Properties predicted by machine learning for materials that may not exist (not simulated directly)

When SrAg2MnCl6 in R32 is calculated with ML-HSE06, the estimated band gap is 4.0 eV.
When trigonal Al2In4N4O3 in P321 is calculated with ML-HSE06, the estimated band gap is 1.7 eV.
When monoclinic C5H10Cl2O2 in Cc is calculated with ML-HSE06, the estimated band gap is 6.7 eV.
When Sr6Ag2Ga in C2/m is calculated with ML-HSE06, the estimated band gap is 0.0 eV.
When cubic Ca3Ge3Mo2O12 in Ia-3d is calculated with ML-HSE06, the estimated band gap is 2.8 eV.
We ran ML-HSE06 on monoclinic CuAl2(P2O7)2 in P21/c and found that its estimated band gap is 4.3 eV.
We ran ML-HSE06 on triclinic RaZrV4Ge2S13 in P-1 and found that its estimated band gap is 1.7 eV.
We ran ML-HSE06 on (NH4)2NaGaF6 in Fm-3m and found that its estimated band gap is 8.5 eV.
When trigonal Ca3MoO6 in P32 is calculated with ML-G0W0 with spin-orbit coupling, the estimated band gap is 4.6 eV.
When tetragonal Sr4AsSe2Cl in I4/mmm is calculated with ML-HSE06, the estimated band gap is 1.9 eV.
When tetragonal YRuO4 in I41md is calculated with ML-HSE06, the estimated band gap is 1.7 eV.
When tetragonal CuHfF6 in I4/m is calculated with ML-HSE06, the estimated band gap is 4.9 eV.